Crystal, Symmetry, System, Functional, Result
Sb-doped hcp-Co at 850 K, -, -, ML-r2SCAN, grain boundary segregation free energy -0.58 eV
Sr6NiZr(AlO3)6, R-3, -, ML-r2SCAN, modulus of elasticity in shear 54 GPa
Ag, Fm-3m, isolated Au solute atom, ML-r2SCAN, solution energy E_sol (elemental solute reference) -0.10 eV
Sc2CoNi3, Cm, -, ML-r2SCAN, predicted bandgap 0.00 eV